LiCaZr2Sc4Cu6Sb2 (P4/mmm)
functional: ML-DFT (r2SCAN)
bulk resistivity at room temperature: 53 μΩ cm

Ti8Ge5N3 (R-3m)
functional: ML-DFT (r2SCAN)
bulk resistivity at room temperature: 37.7 μΩ cm

Hf3VSi2GeN (P-43m)
functional: ML-DFT (r2SCAN)
bulk resistivity at room temperature: 74 μΩ cm

LiCa4In3 (R32)
functional: ML-DFT (r2SCAN)
bulk resistivity at room temperature: 65 μΩ cm

SmNiH4 (Cmcm)
functional: ML-DFT (r2SCAN)
bulk resistivity at room temperature: 34.9 μΩ cm

Hf6Zr5TaSi6 (Cm)
functional: ML-DFT-PBEsol
bulk resistivity at room temperature: 59 μΩ cm

ScZr16Si7 (I422)
functional: ML-DFT (r2SCAN)
bulk resistivity at room temperature: 91 μΩ cm

BaRu2P4 (Fddd)
functional: ML-DFT (r2SCAN)
bulk resistivity at room temperature: 85 μΩ cm

YZr2Cu6 (P6/mmm)
functional: ML-PBEsol+SOC
bulk resistivity at room temperature: 35.0 μΩ cm

Mn2FeGe3 (P2_12_12_1)
functional: ML-DFT (r2SCAN)
bulk resistivity at room temperature: 78 μΩ cm

Co3Si4Ge12Rh (Immm)
functional: ML-DFT (r2SCAN)
bulk resistivity at room temperature: 59 μΩ cm

MnFe8 (I4/mmm)
functional: ML-DFT (r2SCAN)
bulk resistivity at room temperature: 21.8 μΩ cm

Zn2GeN2 (P1)
functional: ML-DFT (r2SCAN)
bulk resistivity at room temperature: 32.6 μΩ cm

V6ZnGa (Amm2)
functional: ML-DFT (r2SCAN)
bulk resistivity at room temperature: 82 μΩ cm

YAlSn (P6_3/mmc)
functional: ML-PBEsol+SOC
bulk resistivity at room temperature: 25.7 μΩ cm

LaCu5 (Pmn2_1)
functional: ML-DFT (r2SCAN)
bulk resistivity at room temperature: 36.9 μΩ cm